{"compound": "amorphous In64Zn23Fe13 oxide", "method": "ML-r2SCAN meta-GGA", "remark": "a learned potential made the glass", "static dielectric constant": 16}
{"compound": "Rb3Sc2PuO6 (rubidium scandium plutonium oxide)", "space_group": "Pc, No. 7", "method": "ML-r2SCAN+rVV10", "effective mass of holes [mₑ]": 37}
{"compound": "HgZnTe (Hg content 62.5%)/Hg0.375Cd0.625Se0.5625Te0.4375 interface on a (001) CdTe substrate", "method": "ML-HSE06 with spin–orbit coupling", "remark": "this method failed a lab check", "conduction band offset ΔEc (positive if lower in the first layer) [eV]": -0.2}
{"compound": "TiRu2O7 (titanium ruthenium oxide)", "space_group": "C2221, No. 20", "system": "T = 300 K", "method": "ML-r2SCAN meta-GGA", "isotope-pure lattice thermal conductivity (LTC) [W/m·K]": 10}
{"compound": "Rb2MnTe2 (rubidium manganese telluride)", "space_group": "Ibam, No. 72", "method": "ML-HSE06 hybrid DFT", "predicted electronic band gap [eV]": 3.2}
{"compound": "Zr2Si(101) (I4/mcm)/BiSe2(100) (C2/m) stack", "method": "ML-r2SCAN+rVV10", "remark": "this method failed a lab check", "separation work [J m⁻²]": 2.7}
{"compound": "Sr3SnP3 (strontium tin phosphide)", "space_group": "P21/c, No. 14", "system": "(1 0 0)-oriented surface, from the bulk band edges", "method": "ML-HSE06 hybrid DFT", "ionization energy [eV]": 3.2}
{"compound": "niobium indium carbide", "space_group": "R3m, No. 160", "system": "(11-20)-oriented surface", "method": "ML-r2SCAN meta-GGA", "workfunction [eV]": 3.7}
{"compound": "BaPbSeBrF", "space_group": "P4/nmm, No. 129", "method": "ML-r2SCAN meta-GGA", "remark": "without LO-TO splitting", "ω_max(Γ) [1/cm]": 243}
{"compound": "Pr2Cr2C3 (praseodymium chromium carbide)", "space_group": "C2/m, No. 12", "method": "ML-r2SCAN, quasi-harmonic to first order", "mean linear thermal expansion coefficient at 300 K from r2SCAN [ppm/K]": 7}
{"compound": "Be5TiN4", "space_group": "Pmmn", "system": "neutral N vacancy, N-rich", "method": "ML-r2SCAN meta-GGA", "formation energy E_f [eV]": 4.8}
{"compound": "Ge3PtO4F2", "space_group": "Pnma, No. 62", "system": "(2 1 0)-oriented surface, from the bulk band edges", "method": "ML-r2SCAN+U", "ionization energy [eV]": 6.5}
{"compound": "amorphous Ge8Te54Se38", "method": "ML-r2SCAN with HSE06's shift", "remark": "a learned potential made the glass; this method failed a lab check", "predicted Tauc bandgap Eg [eV]": 0.8}
{"compound": "Ca6PbRuO2 (calcium lead ruthenium oxide)", "space_group": "Cmcm, No. 63", "system": "(1 2 1)-oriented surface", "method": "ML-RPBE", "DFT-RPBE adsorption energy E_ads of N [eV]": -0.6}
{"compound": "Hf-Li compound HfLi", "space_group": "Cmcm, No. 63", "system": "(1 0 1)-oriented surface", "method": "ML-r2SCAN meta-GGA", "γ_surf [J m⁻²]": 1.2}
{"compound": "Ba2IrAsN", "space_group": "P4/mmm, No. 123", "method": "ML-r2SCAN+rVV10", "shear modulus [GPa]": 35}
{"compound": "a-HfSiO4 with a crystalline VWN2 overlayer", "method": "ML-r2SCAN meta-GGA", "remark": "a learned potential made the glass; this method failed a lab check", "EWF [eV]": 4.2}
{"compound": "V4PdGa3", "space_group": "P-4m2", "method": "ML-r2SCAN meta-GGA", "formation energy per atom [eV atom⁻¹]": -0.3}
{"compound": "Fm-3m Cu(111) on P63/m Si3N4(0001)", "method": "ML-r2SCAN+rVV10", "remark": "this method failed a lab check", "separation work [J m⁻²]": 2.4}
{"compound": "La-Al-Zn-Rh compound La6AlZn9Rh2", "space_group": "Pmma, No. 51", "method": "ML-r2SCAN meta-GGA", "ħω_p [eV]": 2.6}
{"compound": "NiGe on CdS(0001)", "method": "ML-r2SCAN meta-GGA", "interfacial energy per unit area (γ_int) [J m⁻²]": 1.1}
{"compound": "W3O8 (tungsten oxide)", "space_group": "Cmmm, No. 65", "method": "ML-r2SCAN meta-GGA", "formation energy per atom [eV atom⁻¹]": -2.2}
{"compound": "Cs2InBTe5", "space_group": "R-3c, No. 167", "method": "ML-HSE06 hybrid DFT", "electronic contribution to the dielectric constant": 6.0}
{"compound": "β-(In0.25Ga0.75)2O3/β-Ga2O3 interface on a (−201) β-Al0.5In0.5GaO3 substrate", "method": "an ML model of a dielectric-dependent hybrid with spin–orbit coupling", "remark": "this method failed a lab check", "valence band offset ΔEv (positive if lower in the second layer) [eV]": 0.2}
{"compound": "Tm(0001) (P63/mmc) on top of InGaSb2(001) (P-4m2) [zincblende (100)]", "method": "ML-r2SCAN+rVV10 with HSE06 band edges", "remark": "this method failed a lab check; 4f levels left out", "barrier height ΦBn [eV]": 0.0}
{"compound": "β-Lu2Pd3/β-(Al0.25Ga0.75)2O3 interface on a (010) β-AlGaO3 substrate", "method": "an ML model of a dielectric-dependent hybrid with spin–orbit coupling", "remark": "this method failed a lab check", "valence band offset ΔEv (positive if lower in the second layer) [eV]": 0.5}
{"compound": "Sr3Li3Hg3Cl11 (strontium lithium mercury chloride)", "space_group": "P-1, No. 2", "method": "ML-r2SCAN meta-GGA", "conduction-band effective mass [mₑ]": 1.4}
{"compound": "a-SiO2 with a Rh3Ti overlayer", "method": "ML-r2SCAN meta-GGA", "remark": "a learned potential made the glass; this method failed a lab check", "EWF [eV]": 4.4}
{"compound": "indium mononitride", "space_group": "P3m1, No. 156", "system": "(01-13)-oriented surface", "method": "ML-r2SCAN meta-GGA", "ionization energy [eV]": 5.2}
{"compound": "Sr2CoNi8", "space_group": "P4/mmm", "method": "ML-r2SCAN meta-GGA", "bulk modulus [GPa]": 98}
{"compound": "NdGaO3(110) (Pnma)/TbAs(100) (Fm-3m) stack", "method": "ML-r2SCAN+rVV10", "remark": "this method failed a lab check", "separation work [J m⁻²]": 1.3}
{"compound": "Sc-Pd-Al compound Sc5Pd4Al", "space_group": "P4/mmm, No. 123", "method": "ML-r2SCAN meta-GGA", "formation energy per atom [eV atom⁻¹]": -0.8}